Surrogate-model predictions

[ML-predicted r²SCAN+rVV10] TbAs(100) grown on BaMoO3(100): work of separation = 2.4 J/m²
[ML-predicted r²SCAN+rVV10] ErSb(100) grown on LiF(100) (remark: this method failed a lab check: work of separation): work of separation = 0.35 J/m²
[ML-predicted r²SCAN+rVV10] Cmcm HfGe2(021) on Cmcm Pd3Te2(010): work of separation = 1.97 J/m²
[ML-predicted r²SCAN+rVV10] Bi(0001)/quartz-type SiO2(0001) stack (remark: this method failed a lab check: a work of adhesion's change between two substrates): work of separation = 0.22 J/m²
[ML-predicted r²SCAN+rVV10] Si2N2O(100) grown on NiF2(101): work of separation = 2.67 J/m²
[ML-predicted r²SCAN+rVV10] Cmcm YGe3(001) on P42/mnm V8N(100): work of separation = 3.54 J/m²
[ML-predicted r²SCAN+rVV10] CuSbS2(001) grown on LaN(100): work of separation = 1.14 J/m²
[ML-predicted r²SCAN+rVV10] BaI2(101) grown on MgPdF6(01-12): work of separation = 0.71 J/m²
[ML-predicted r²SCAN+rVV10] MgS(100) grown on InVO4(001): work of separation = 0.98 J/m²
[ML-predicted r²SCAN+rVV10] SnO2(101) grown on NdBO3(011): work of separation = 1.42 J/m²
[ML-predicted r²SCAN+rVV10] SrCaGe(001) grown on ZnSnF6(01-12): work of separation = 1.88 J/m²
[ML-predicted r²SCAN+rVV10] TiB2(10-11) grown on LiCl(100) (remark: this method failed a lab check: work of separation): work of separation = 0.41 J/m²
[ML-predicted r²SCAN+rVV10] WSe2(0001) grown on ZrS2(0001): work of separation = 0.32 J/m²
[ML-predicted r²SCAN+rVV10] MnPt(001) grown on CuS2(100): work of separation = 3.28 J/m²
[ML-predicted r²SCAN+rVV10] NbC(100) grown on CuScO2(10-10) (remark: this method failed a lab check: work of separation): work of separation = 1.27 J/m²
[ML-predicted r²SCAN+rVV10] Ag(001)/α-cristobalite-type SiO2(001) stack (remark: this method failed a lab check: a work of adhesion's change between two substrates): work of separation = 1.14 J/m²
[ML-predicted r²SCAN+rVV10] PdCu3(111) grown on Ge2ON2(100) (remark: this method failed a lab check: work of separation): work of separation = 2.27 J/m²
[ML-predicted r²SCAN+rVV10] Ag2F(01-11) grown on Ba2BiSbO6(10-11) (remark: this method failed a lab check: work of separation): work of separation = 0.68 J/m²
[ML-predicted r²SCAN+rVV10] Fm-3m KI(100) on Pnma GeSe(001): work of separation = 0.21 J/m²
[ML-predicted r²SCAN+rVV10] CuCl(110) grown on Sb2Te3(0001): work of separation = 0.28 J/m²
[ML-predicted r²SCAN+rVV10] Cmcm ZrSi2(001) on P63/mmc V2AlC(0001): work of separation = 4.28 J/m²
[ML-predicted r²SCAN+rVV10] YTaO4(001) grown on SrCu2O2(100): work of separation = 1.24 J/m²
[ML-predicted r²SCAN+rVV10] NbP(001) grown on CuBr(110) (remark: this method failed a lab check: work of separation): work of separation = 2.14 J/m²
[ML-predicted r²SCAN+rVV10] P42/mnm MgF2(110) on Pnnm In4Te3(010): work of separation = 0.27 J/m²
[ML-predicted r²SCAN+rVV10] Fe(111) grown on InS(010) (remark: this method failed a lab check: work of separation): work of separation = 2.51 J/m²
[ML-predicted r²SCAN+rVV10] Zr(0001)/ZnWO4(010) stack (remark: this method failed a lab check: a work of adhesion's change between two substrates): work of separation = 2.98 J/m²
[ML-predicted r²SCAN+rVV10] Pd7Se4(010) grown on Dy(10-10): work of separation = 3.81 J/m²
[ML-predicted r²SCAN+rVV10] Fm-3m Ag(111) on Fm-3m Pb(111): work of separation = 1.53 J/m²
[ML-predicted r²SCAN+rVV10] P4/mmm BaNb4O6(100) on Pm-3m KZnF3(100) (remark: this method failed a lab check: work of separation): work of separation = 2.13 J/m²
[ML-predicted r²SCAN+rVV10] Cr2AlC(0001) grown on Ag(100): work of separation = 3.03 J/m²
[ML-predicted r²SCAN+rVV10] P-3m1 PtTe2(0001) on Fd-3m LaRh2(111): work of separation = 1.78 J/m²
[ML-predicted r²SCAN+rVV10] Lu(10-11) grown on TaSi2(10-10): work of separation = 3.59 J/m²